Estimates, from a fitted model

# ML-estimated highest phonon frequency [cm⁻¹]; ML-estimated Debye temperature [kelvin]
Fe4MnS8 427 373
Rb3MoO8 912 226
CsGe3NbO9 (space group P-6c2) 989 379
NaNbFeO₄ 791 459
Ba₂ZnSi₅O₁₃ 1160 419
BaReF₉ 807 212
Li₀.₉Na₀.₁AsF₆ 716 297
SmNdO3 577 391